# Neural-network predictions for known or invented materials (not calculations)

Formula & Symmetry & Case & Method & Remark & Result \\
\hline
amorphous Zn52Mn31W17 oxide & - & - & ML-DFT-r2SCAN & a learned potential made the glass & static dielectric constant 13.9 \\
Ba1 F10 Fe1 Mn1 W1 & C2/c & - & ML-r2SCAN+U and HSE06 & - & electronic dielectric constant 2.33 \\
Ba2 C2 F3 O6 Y1 & Pbcn & - & ML-DFT-r2SCAN & - & modulus of rigidity 31.3 GPa \\
tetragonal TeO$_{2}$ (100)/cubic CoAl (110) stack & - & - & ML-r2SCAN+rVV10 & this method failed a lab check & work of separation per unit area 1.73 J/m^2 \\
fcc Rh (100)/monoclinic NbSb$_{2}$ (001) stack, coincidence cell 2 & - & - & ML-r2SCAN+rVV10 & this method failed a lab check & work of separation per unit area 4.40 J/m^2 \\
Ge2 O6 Sb1 Tm1 & R-3 & - & ML-DFT-HSE06 & 4f levels left out & predicted band gap 3.59 eV \\
Ir1 Ta2 Ti1 V2 Zr2(1 0 0) surface & Immm & - & ML-DFT-r2SCAN & - & work function Φ 4.13 eV \\
Fe3 Ge6 Pt14 Si1(0001) surface & R-3m & - & ML-DFT-r2SCAN & - & r2SCAN-calculated nitrogen adsorption energy ΔE_N 1.28 eV \\
GaMn3Sb4 & Pmn21 & - & ML-evGW0 & - & predicted band gap 0.24 eV \\
Ge1 Pd8 Sn2 & P4/mmm & - & ML-r2SCAN+rVV10 & - & predicted band gap 0.00 eV \\
Mo1 O3 & P-1 & O monovacancy & ML-DD-RSH-CAM & further charges may be stable & donor level (+/0) above E$_{v}$ 3.71 eV \\
melt-quenched amorphous Sr$_{0.45}$Si$_{0.39}$Al$_{0.16}$O$_{0.782}$N$_{0.459}$ & - & - & ML-DFT-r2SCAN & a learned potential made the glass & formation energy per atom -2.41 eV per atom \\
Cu7 Gd8 Mg1 Pt8 & Amm2 & - & ML-r2SCAN+rVV10 & - & predicted band gap 0.00 eV \\
C16H19NO2 & P21 & - & ML-DFT-r2SCAN & - & modulus of rigidity 4.68 GPa \\
Au1 In2 S4 Ta1 & Fmm2 & T = 300 K & ML-DFT-r2SCAN & - & κ$_{L}$ (isotopically pure) 0.55 W/(m·K) \\
Ge1 S2 & I2$_{1}$3 & - & ML-r2SCAN+rVV10 & - & bulk elastic modulus 15.5 GPa \\